Approximate values from a learned model for materials that may not exist (not calculations):

Q: What does ML-DFT (r2SCAN) give for an amorphous SiO₂–HfO₂ dielectric stack incorporating a layer of Tb–Rb–O with cation fractions of 75% Tb and 25% Rb (remark: a learned potential made the glass; this method failed a lab check; the HfO2 is largely crystalline)?
A: The threshold shift is -0.82 V.